# Predictions of a model fitted to DFT (not simulated directly)

When FeAsS3O [Fdd2] is calculated with ML-r²SCAN+rVV10, the predicted energy band gap is 0.97 eV.
When the Y-Zr-In-Ir compound Y$_2$ZrIn$_3$Ir$_3$ [Cmc2$_1$] is calculated with ML-DFT (r2SCAN), the G is 35.8 GPa.
When the potassium aluminum antimonide K$_3$AlSb$_2$ [Ibam] is calculated with ML-hybrid DFT (HSE06), the high-frequency relative permittivity is 6.17.
When β-Al0.5In0.5GaO3/β-Al1.5Ga0.5O3 on β-Ga2O3(−201) is calculated with an ML model of a dielectric-dependent hybrid + spin-orbit coupling (remark: this method failed a lab check), the valence band offset of β-Al$_{0.5}$In$_{0.5}$GaO$_3$ with respect to β-Al$_{1.5}$Ga$_{0.5}$O$_3$ is 0.77 eV.
When Cd0.5625Mg0.4375Te/Cd0.125Mg0.875Te on CdTe(001) is calculated with ML-HSE06 + spin-orbit coupling (remark: this method failed a lab check), the valence band offset of Cd$_{0.5625}$Mg$_{0.4375}$Te with respect to Cd$_{0.125}$Mg$_{0.875}$Te is 0.29 eV.
When the silver iridium fluoride Ag$_6$IrF$_{12}$ [R-3] is calculated with ML-DFT (r2SCAN), the enthalpy of formation is -1.39 eV atom⁻¹.
We ran ML-DFT (r2SCAN) on Al$_{16}$BHO$_{55}$Zr$_{15}$ [Pm] and found that its predicted energy band gap is 4.10 eV.
When ordered SrPt$_3$Ge$_{0.5}$Si$_{0.5}$ [C2/m] is calculated with ML-DFT (r2SCAN), the ħω_p is 3.46 eV.
When Cr$_4$O$_7$Se [P-1] is calculated with ML-r²SCAN+D4, the bulk modulus B$_0$ is 123 GPa.
We ran ML-DFT (r2SCAN) on the ditungsten nitride(001) surface [Pmma] and found that its WF is 4.70 eV.
When the MgS$_{0.875}$Te$_{0.125}$/ZnS$_{0.5}$Se$_{0.5}$ heterojunction (substrate: ZnS$_{0.6875}$Se$_{0.3125}$(001)) is calculated with ML-HSE06 + spin-orbit coupling (remark: this method failed a lab check), the conduction band offset of ZnS$_{0.5}$Se$_{0.5}$ with respect to MgS$_{0.875}$Te$_{0.125}$ is -0.20 eV.
When an Al substitutional on Si in titanium iron ruthenium silicide TiFeRuSi [F-43m] (growth conditions most conducive to defect formation) is calculated with ML-r²SCAN with HSE06 band edges (remark: further charges may be stable), the ΔH$_f$ (E$_F$ = E$_{VBM}$ + E$_g$/2) is -0.47 eV.
When amorphous In0.5Ta0.5O1.71N0.19 on Ge is calculated with ML-r²SCAN with hybrid band edges (remark: a learned potential made the glass; this method failed a lab check), the conduction band offset (In$_{0.5}$Ta$_{0.5}$O$_{1.71}$N$_{0.19}$ relative to Ge) is 0.98 eV.
When the barium molybdate(001) surface [I4$_1$/a] is calculated with ML-DFT (r2SCAN), the E$_{surf}$ is 0.44 J m⁻².
When CaNi$_4$Te$_5$ [P4/mmm] is calculated with ML-DFT (r2SCAN), the enthalpy of formation is -0.37 eV atom⁻¹.
We ran ML-DFT (r2SCAN) on the CsP$_2$S$_6$Sb(101) surface [P2$_1$] and found that its E$_{vac}$ − E$_{VBM}$ is 5.74 eV.